Estimates, from a fitted model

For each compound: ML-estimated lattice constant c [nm]; ML-estimated shear modulus [gigapascals]
RbTa₀.₃₆Nb₀.₆₄O₃ [P4mm] | 0.607, 51
Ce₆MnTe₂ [P6̄2m] | 0.510, 22.3
Ba₂CuS₂Br₂ [I4/mmm] | 1.729, 17.0
SrW2O7 [I41/amd] | 1.157, 37.0
CsPbSrO₃F [P6̄m2] | 0.777, 26.1
N₀.₀₀₀₅Pb₀.₀₀₉₅Bi₀.₂₉Ge₁.₇Te₃ [R3̄m] | 2.896, 16.0
Mg₀.₉₄Bi₀.₀₆ [P6₃/mmc] | 0.565, 18.4
YbMnC₃ [P6₃cm] | 0.847, 65